Estimates, from a fitted model

# ML-estimated Debye temperature θ_D [K]; ML-estimated volume per atom [Å^3]; ML-estimated highest optical phonon frequency [cm⁻¹]; ML-estimated melting point T_m [K]; ML-estimated thermal conductivity [W/(m K)]
LiNi2Ge | 354, 11.26, 430, 1361, 53
Mn3.03Sn0.97 | 288, 15.77, 230, 1299, 3.77
SrAgO | 273, 19.50, 380, 1475, 2.04
Na3CaMn2Cd3As5 | 222, 22.5, 260, 1156, 1.48
CdIn4Sb4S | 193, 32.1, 280, 932, 2.57
Ti0.98Al3Co0.02 | 680, 15.77, 350, 1731, 46.6
Al2CrN3 | 895, 8.95, 740, 2210, 13.6
TaTe1.15Se0.85 | 164, 24.5, 260, 1541, 4.98
Na2TiS3 | 301, 20.7, 410, 1048, 1.31
TaNb2Mo | 287, 17.37, 250, 2503, 65
Pd3Pt | 268, 14.79, 220, 1814, 66
Ru0.95Co0.05 (P63/mmc) | 534, 13.52, 270, 2322, 71
W7Ta3 (No. 217) | 327, 16.62, 230, 3204, 67
H5InAsNO5 | 330, 10.13, 2700, 721, 1.66
Al0.72Co1.28 | 491, 11.72, 380, 1634, 29.8
P12Ru4Ir | 560, 14.77, 520, 1714, 16.2
NaSmAs2H4CO7 | 321, 12.17, 2400, 799, 1.22
NdVAg | 186, 21.7, 210, 1120, 4.56
PtRe2 | 417, 14.64, 190, 2693, 48.3
Co2NiGa | 387, 11.63, 260, 1397, 60
MnK0.01Na1.99SnSe4 | 180, 27.7, 250, 985, 1.21
TbCoAs4 | 345, 18.53, 280, 1435, 5.8
AgSc3SiSe7 | 242, 22.4, 440, 1392, 0.95
Ta3YB2 | 416, 15.06, 550, 2533, 30.6
KGdS2H2O9 | 359, 12.39, 1900, 909, 1.87
LaZn2Au4 | 186, 18.80, 180, 1226, 16.9
Pt2.38Rh1.62 (No. 225) | 333, 14.51, 210, 1988, 85
Ru3Si | 431, 13.15, 310, 2043, 18.6
Eu3Sn4Pd4 | 197, 22.8, 180, 1372, 10.8
Ba4Na0.9Li0.1AuO8 | 288, 17.23, 700, 1453, 1.11
Sr3NiSc2 | 184, 35.7, 220, 971, 1.81
PdGa2 | 247, 16.74, 200, 976, 54